Read every value below as a machine-learned estimate of what the stated method would give, not as a calculation or measurement. Some random noise has been added.

In this work, the neutral-pair binding energy (positive when the pair is more stable than its separate neutral parts) for the centre in GeO2 (P42/mnm) resulting from the capture of one S atom in an interstitial position by a vacancy left by a missing O atom at the ML-estimated HSE06 level is 5.98 eV.
Note on a pair of adjacent defects in BN (P63/mmc) comprising an interstitial Pd atom and the Ti_B substitutional defect: pair stabilization energy (energy saved by combining two neutral defects into a neutral complex) with ML-estimated HSE06 is 2.2 eV.
When one Na atom in an interstitial position and one Mn atom in an interstitial position in adjacent positions in the zinc-blende BAs lattice is treated with ML-estimated HSE06, the binding energy (cost of moving the two defects far apart, all species neutral) is 0.8 eV.
With ML-estimated HSE06, the neutral-state binding energy for a defect pair in monolayer MoS2 with an empty S lattice site next to the B adatom is 3.3 eV.
Using ML-estimated HSE06, we find that the binding energy (drop in energy from two distant neutral defects to one neutral pair) for cubic BN with substitutional P on the B site sitting right next to the C_i defect is 2.4 eV.
Property: neutral-state binding energy; system: a single Cd atom replacing Ga adjacent to one Sc atom in an interstitial position in InGaAs2; ML-estimated HSE06 value: about 1.13 eV.
For one Cl atom in an interstitial position and Fe on the Sc sublattice on neighbouring sites in bixbyite Sc2O3, we find the ML-estimated HSE06 neutral-pair binding energy to be 1.93 eV.
We consider Cu at an interstitial site and an extra O atom between lattice sites side by side in SnO (remark: all defects neutral), for which the ML-estimated HSE06 defect-defect binding energy is 0.07 eV.
Method: ML-estimated HSE06; property: defect-pair binding energy (all species neutral, positive for attraction); structure: substitutional Se on the S site directly beside a single Bi atom replacing S in zinc-blende ZnS; value: 0.06 eV.
If you need the pair binding energy for the Ti vacancy paired with a single Na atom replacing Ti at nearest-neighbour distance in anatase TiO2 (remark: all defects neutral), ML-estimated HSE06 gives about -0.5 eV.
For the nearest-neighbour configuration of a vacant B site and Y at a site normally held by B in BN (P63/mmc), the binding energy (separated minus paired, all defects neutral) at the ML-estimated HSE06 level of theory is 3.7 eV.
